crystal & space group & case & theory & remark & result \\
\hline
AlNiGeSO3 (001) & P-1 & from the bulk band edges & ML-HSE & - & ionization potential 6.48 eV \\
La2Gd9GaO18 & Fd-3m & - & ML-r²SCAN & - & electron effective mass 0.58 m₀ \\
LiNiS2O2 (0001) & R-3m & - & ML-r²SCAN & - & surface energy γ 0.21 J m⁻² \\
a-B0.6Ba0.4O1.11N0.12–GaAs interface & - & - & ML-r²SCAN with hybrid band edges, after melting in r²SCAN & this method failed a lab check & ΔEc (B0.6Ba0.4O1.11N0.12 relative to GaAs) 2.23 eV \\
CaCu3O4 & Pm-3n & - & ML-PBEsol+U & - & static εr 14.1 \\
P41212 TeO2(110) contacted by Pm-3n Mo3Ge(110) & - & - & ML-r²SCAN+rVV10 with HSE06 band edges & this method failed a lab check & electron Schottky barrier 1.88 eV \\
zirconium & P6/mmm & isolated Co impurity & ML-r²SCAN & - & impurity solution energy relative to its pure element 0.89 eV \\
Cs3In2Sb3 & Cmme & - & ML-r²SCAN & - & predicted band gap Eg 0.69 eV \\
Ba0.5Ca0.5Hf0.25Ti0.75O3/K0.5Ag0.5Ta0.5Nb0.5O3 heterojunction on PbSn0.5Ti0.5O3(001) & - & - & an ML model of a dielectric-dependent hybrid with spin–orbit coupling & this method failed a lab check & ΔEv (Ba0.5Ca0.5Hf0.25Ti0.75O3 relative to K0.5Ag0.5Ta0.5Nb0.5O3) -0.28 eV \\
Pr2CuS4 & P21/m & - & ML-HSE & 4f levels left out & predicted band gap Eg 0.00 eV \\
BaPdS2 & Cmcm & Co-for-Pd substitution (Co_{Pd}), in the growth that favours it most & ML-r²SCAN+rVV10 with HSE06 band edges & further charges may be stable & formation energy for EF in the middle of the band gap 0.24 eV \\
barium tellurite & P21/m & - & ML-HSE & - & predicted band gap Eg 3.83 eV \\
1L-GaS in contact with Re(0001) & - & - & ML-r²SCAN+rVV10 & - & ideal work of separation (unrelaxed) 1.08 J m⁻² \\
CaZrO3/BiLuO3 heterojunction on BaSn0.5Ti0.5O3(001) & - & - & an ML model of a dielectric-dependent hybrid with spin–orbit coupling & this method failed a lab check & ΔEc (BiLuO3 relative to CaZrO3) -1.07 eV \\
HfOsAs & P-62m & - & ML-r²SCAN & - & Drude plasma frequency 3.15 eV \\
Ba2Ir3 & Cmce & - & ML-r²SCAN & - & predicted band gap Eg 0.00 eV \\